Estimates, from a fitted model

Columns: ML-estimated E_g [eV]; ML-estimated modulus of compression [GPa]
Eu3IrO7: 1.13, 152
I0.9LiN0.1O3: 3.99, 35.7
Cu2GeSe2.2S0.8: 1.12, 69
AgGa2LiS4: 3.11, 59
Ga4H6AsN: 2.96, 22.8
Bi0.98Li0.02FeO3: 2.25, 107
NiC2N2O2 (#2): 3.36, 36.7
Al2Zn2Se5: 2.90, 47.7
CaCd0.9Pb0.1O2: 3.42, 119
Co0.4Ni0.6H8SO8: 3.97, 33.5
Al0.8As0.56Ga0.2Sb0.44: 1.53, 66
GaErO3 (#15): 4.93, 171
CuInS1.04O0.96: 1.44, 85
GeS3: 2.74, 13.8
Ba3V1.25P0.75O8: 3.61, 69
Tl2BaGeS4: 2.55, 28.2